Machine-learning estimates (not first-principles results)

ML-r2SCAN+rVV10 run on BaTl2In2 (P-3) finished: shear modulus = 14.3 GPa
ML-r2SCAN run on MoWCa₂O₈ (I-4, No. 82) finished: shear modulus = 36.2 GPa
ML-r2SCAN run on AlOsO4 (Cmmm) finished: shear modulus = 125 GPa
ML-r2SCAN run on Pt₂Ru₂NiGaAl₅Yb (R3m, No. 160) finished: shear modulus = 77 GPa